Machine-learning estimates, not calculations

Pnma Ca3SiO(110) on P63/mmc MoSe2(0001) by estimated r²SCAN+rVV10 → interface separation energy 0.6 J/m2